Approximate values from a learned model (not simulated directly)

compound & theory & remark & conduction-band offset (second layer minus the first layer) [eV] \\
\hline
InSb0.5As0.5/In0.5Al0.5As0.5Sb0.5 heterojunction on a (110) InP substrate & ML-HSE06 with spin–orbit coupling & this method failed a lab check & 0.56 \\